{"formula": "V4W3Sn", "sg": "P4/mmm", "xc": "ML-r²SCAN", "L*": 79}
{"formula": "LaYGa4", "sg": "Immm", "xc": "ML-r²SCAN", "ρ [g cm⁻³]": 6.2}
{"formula": "Hf8RuSe4NO5", "sg": "P4/mmm", "xc": "ML-r²SCAN", "remark": "probably metallic, and in good metals electrons carry most of the heat", "theoretical minimum κ_L [W/m·K]": 0.80}
{"formula": "BaAs4", "sg": "P2_1/c", "xc": "ML-r2SCAN+rVV10 shifted to the HSE06 gap", "refractive-index anisotropy at 589 nm": 0.6}
{"formula": "MnGaTeO6", "sg": "C2/c", "xc": "ML-r2SCAN+U", "rate of change of the band gap with pressure [meV/GPa]": -6}
{"formula": "C6H18Cl4MnN2", "sg": "P2_1/c", "xc": "ML-r2SCAN+rVV10", "volume per atom [Å^3/atom]": 9.9}
{"formula": "Ag2VO2(PO4)", "sg": "P-1", "xc": "ML-r2SCAN + SOC", "E_g (r2SCAN+SOC) [eV]": 1.8}
{"formula": "ReAl31Sb8P24", "sg": "R3m", "xc": "ML-r2SCAN+rVV10", "Young's modulus [GPa]": 111}
{"formula": "MoSi6", "sg": "Fm-3m", "xc": "ML-r²SCAN", "maximum phonon frequency [cm^-1]": 462}
{"formula": "TiSn2Hf3(PO4)6", "sg": "Pbca", "xc": "ML-r2SCAN+U shifted to the HSE06 gap", "RI at 589 nm": 1.8}
{"formula": "Fr2ThSbH6Ir2", "sg": "P-1", "xc": "ML-r2SCAN shifted to the HSE06 gap", "direct optical absorption coefficient α at λ = 589 nm [per μm]": 4}
{"formula": "Ga3VRh4", "sg": "P4/mmm", "xc": "ML-r²SCAN", "elastic stiffness constant C13 [GPa]": 179}